These calculated values have been blurred a little, so none is exact

Calculations on a fluorine–nitrogen defect pair (F$_\text{O}$–N$_\text{O}$) in sapphire (aluminium oxide) with approximate hybrid DFT (HSE06) (remark: F_O–N_O(+4) may not be converged; the host may rearrange around F_O–N_O(+4)) yield an E(4+/3+) - E$_{VBM}$ of 0.34 eV. Calculations on Al on Ga's site next to N on O's site in beta-Ga2O3 in C2/m with approximate hybrid DFT (HSE06) (remark: Al_Ga–N_O(+4) has rearranged away from the named sites; Al_Ga–N_O(+3) has rearranged away from the named sites; the host may rearrange around Al_Ga–N_O(+4)) yield an E(4+/3+) - E$_{VBM}$ of 1.11 eV. With approximate hybrid DFT (HSE06), we obtain for a barium–niobium defect pair (Ba$_\text{Hf}$–Nb$_\text{Hf}$) in baddeleyite-type hafnium dioxide (remark: the host may rearrange around Ba_Hf–Nb_Hf(+1)) an E(+/-) - E$_{VBM}$ of 1.6 eV. Calculations on a tin–vacancy defect pair (Sn$_\text{Ga}$–V$_\text{Ga}$) in gallium mononitride with approximate hybrid DFT (HSE06) yield an E(-/2-) - E$_{VBM}$ of 1.57 eV. Calculations on a scandium–vacancy defect pair (Sc$_\text{Hf}$–V$_\text{O}$) in ordered Hf$_{0.5}$Zr$_{0.5}$O$_{2}$ in No. 7 (an ordered alloy) with approximate hybrid DFT (HSE06) yield an E(+/0) - E$_{VBM}$ of 4.04 eV. Calculations on Sn on Si's site next to interstitial H in α-quartz SiO2 in P3221 with approximate hybrid DFT (HSE06) yield an E(+/0) - E$_{VBM}$ of 4.4 eV. Calculations on N on C's site next to interstitial F in 4H-SiC in P63mc with approximate hybrid DFT (HSE06) yield an E(2+/0) - E$_{VBM}$ of 0.36 eV.